compound & symmetry & method & V/N [A^3/atom] \\
\hline
orthorhombic KLiPaSe$_3$ & Cmcm, #63 & ML-r2SCAN+rVV10 & 27 \\